Estimates, from a fitted model

Columns: ML-estimated energy gap [electron-volts]; ML-estimated Debye temperature [K]; ML-estimated total thermal conductivity [W/(m K)]; ML-estimated melting point [K]
Li0.97Na0.03SnP: 1.00 308 2.99 961
Bi4Fe3NdO12: 2.15 317 1.97 1349
CuGe3Li2S8: 2.40 291 1.80 944
CuGa0.27In0.73Se2: 1.13 231 3.25 1209
BF5KV3: 2.13 377 2.01 1364
O14RuTa2V3: 1.70 373 3.26 1649
MnAsH7C2O8: 3.73 348 1.43 568
CsZr0.36W1.64O6: 3.47 284 1.41 1361
Er3ClO4: 5.63 330 4.84 2395
AlHoO8V2: 3.30 488 4.37 1691
BaErRbS3: 3.64 245 1.72 1794
La2NiSn3P2O13: 3.36 355 1.71 1481
CuMgO2: 1.68 574 10.3 1874
Cs2MnH9: 3.37 191 1.47 553
Cd4Si0.7Ge0.3S6Co0.005: 2.69 234 1.53 1345
Mg2Ge0.7Si0.3: 0.71 498 3.88 1350
GeLi2O6W: 4.00 478 3.44 1280
KNd2Cu0.8Ag0.2S4: 1.91 266 1.31 1469
AlInTe3: 1.37 175 0.82 1016
Dy0.4Fe0.6O4V: 1.88 437 3.12 1543
AlAs0.2N0.8: 3.56 716 15.5 2241
BiLiOSe: 1.03 232 1.07 1097
BaCd2As1.6Si0.4: 0.67 223 1.39 1261
Ca4P3NbTe6O26: 3.92 342 1.40 1255